Estimates, from a fitted model

For each compound: ML-estimated band gap [electronvolts]; ML-estimated point of fusion [kelvin]; ML-estimated Debye temperature Θ_D [kelvin]; ML-estimated heat of formation [eV/atom]
Sb0.29Bi0.71SeI | 1.4, 790, 130, -0.34
Zn0.94Nb0.06O | 3.3, 2000, 418, -1.86
Na0.4Li1.6In2GeS6 | 3.4, 1100, 255, -0.92
RuS1.5Se0.5 | 1.2, 1800, 494, -0.67
Ca2.98Ba0.02CoSe4O12 | 3.6, 1100, 327, -1.87
Sr2AgSi3 | 0.36, 1500, 337, -0.49
Sm3In0.2Al0.8S6 | 2.6, 1700, 287, -2.08
Li0.12Na3.88FeO3 [Cc] | 2.0, 1200, 382, -1.57